| Crystal | Space group | Case | Functional | Remark | ΔH_f (E_F = E_VBM + E_g/2) [eV] |
|---|---|---|---|---|---|
| MoFe2P12 | #60 | Ge-for-P substitution, in the growth regime where the defect forms most readily | ML-r²SCAN with HSE06 band edges | further charges may be stable | 0.82 |